1. Al4C2SeS in I-4, tetragonal, P_C: ML-DD-RSH-CAM (remark: further charges may be stable) (+/0) charge transition level above the VBM 2.5 eV
2. copper thiogallate (CuGaS2) in I-42d, tetragonal, La_Cu: ML-r2SCAN with HSE06 band edges (remark: further charges may be stable) (+/0) charge transition level above the VBM 1.7 eV
3. Sr2BeSb2 in Ibam, orthorhombic, Be_i: ML-r2SCAN+rVV10 with HSE06 band edges (remark: further charges may be stable) (+/0) charge transition level above the VBM 0.6 eV
4. AuSbS2 in R-3m, rhombohedral, F_S: ML-HSE06 (remark: further charges may be stable) (+/0) charge transition level above the VBM 1.2 eV
5. Rb2PtCl6 in Fm-3m, interstitial H: ML-r2SCAN+rVV10 with HSE06 band edges (remark: further charges may be stable) (+/0) charge transition level above the VBM 1.7 eV
6. MgGa2O4 in Imma, Si on Mg's site: ML-HSE06 (remark: further charges may be stable) (+/0) charge transition level above the VBM 4.4 eV
7. cadmium(II) selenide (CdSe) in P63mc, hexagonal, Se_Cd: ML-DD-RSH-CAM (remark: further charges may be stable) (+/0) charge transition level above the VBM 0.8 eV
8. MgZnS2 in Pmn21, orthorhombic, H_i: ML-DD-RSH-CAM (remark: further charges may be stable) (+/0) charge transition level above the VBM 3.0 eV